ML estimates for known or invented materials:

With ML-r²SCAN, we obtain for Ag3TaSe2S2 (Cmm2) an electronic permittivity of 4.77.
With ML-r²SCAN, we obtain for ordered Lu2MgZr0.5Ti0.5O6 (P21) (remark: without LO-TO splitting) a highest zone-center phonon frequency of 712 cm⁻¹.
With ML-r2SCAN+rVV10, we obtain for the (100) ZnAu2GeTe4 surface (I-42m) a surface energy of 0.36 J/m².
With ML-r2SCAN with HSE06 band edges, we obtain for a Zr-on-Hg substitution in aktashite (Cu6Hg3As4S12) (in the growth limit that most favours this defect) (remark: further charges may be stable) a formation energy with Fermi level in mid gap of 2.19 eV.
Calculations on Ge/Rh site exchange in Ni6RhGe (C2/m) (charge: 0) with ML-r²SCAN yield an energy to exchange two nearby atoms of 0.01 eV.
Calculations on Bi/Nb site exchange in Bi2NbSe6 (C2/m) (charge: 0) with ML-r2SCAN+rVV10 yield an energy to exchange two nearby atoms of 0.90 eV.
With ML-r²SCAN, we obtain for largely disordered CaZr in contact with amorphous HfO2 (remark: a learned potential made the glass; this method failed a lab check) an effective work function of 3.32 eV.
Calculations on CaMnF6 (Fm-3m) with ML-r²SCAN yield a mean electron effective mass of 3.6 electron masses.
With ML-r²SCAN, we obtain for a HfAl3/Ga2AsP (001) stack an interface energy of 0.87 J/m².
Calculations on ScVCo4 (F-43m) with ML-r²SCAN yield a predicted band gap of 0.00 eV.
Calculations on tetragonal Ca4P2O (110) with an orthorhombic Mg2PN3 (100) overlayer, coincidence cell 2 with ML-r2SCAN+rVV10 with HSE06 band edges yield a valence offset (film less substrate) of -1.27 eV.
Calculations on Na3SnHgP13 (I-42d) with ML-r²SCAN yield a mean linear thermal expansion at 300 K of 18.1 ppm/K.
With ML-r²SCAN, we obtain for SrCoO2 (Cmcm) a mean electron effective mass of 1.35 electron masses.
Calculations on an AuZn/AlN (000-1) stack with ML-r2SCAN with HSE06 band edges (remark: this method failed a lab check) yield an electron barrier of 3.34 eV.
With ML-r²SCAN, we obtain for a stack with a mixed oxide of dysprosium (50%) and gadolinium (50%) between amorphous SiO2 and amorphous HfO2 (remark: a learned potential made the glass; this method failed a lab check; the HfO2 is largely crystalline) a threshold shift of -0.416 V.
Calculations on amorphous W53Pt47 oxynitride with 50% N with ML-r2SCAN+rVV10 (remark: a learned potential made the glass) yield a Young's modulus of 94 GPa.
Calculations on Ta2VSe3S3 (P-3m1) with ML-r2SCAN+rVV10 yield a shear modulus of 26.7 GPa.
Calculations on CaAl4Ag2Te2Se6 (Fmmm) with ML-r2SCAN+rVV10 yield a bulk modulus of 42.2 GPa.
With ML-r²SCAN, we obtain for amorphous Hf96Ta4 oxide (remark: a learned potential made the glass) a static dielectric constant of 19.4.
With ML-r2SCAN+rVV10, we obtain for single-layer MoSSe (Se side down) on a WSi2 (110) electrode a unrelaxed work of separation of 0.83 J/m².
Calculations on non-crystalline WBi (atomic ratio W:Bi = 90:10, mass density 2.589 g cm⁻³) with ML-r2SCAN+rVV10 (remark: a learned potential made the glass) yield a formation energy of 0.57 eV/atom.
With ML-r²SCAN, we obtain for Al/Zr site exchange in zirconium trialuminide (ZrAl3) (R-3m) (charge: 0) an energy to exchange two nearby atoms of 2.09 eV.
Calculations on Pb2CdO2I2 (C2/m) with ML-r2SCAN+rVV10 yield a hole mass of 1.09 m_e.
Calculations on glassy Ge–As–Sb–Te (25 at.% Ge, 13 at.% As, 6 at.% Sb and 56 at.% Te) with ML-r2SCAN+rVV10 (remark: a learned potential made the glass) yield a Young's modulus of 22.6 GPa.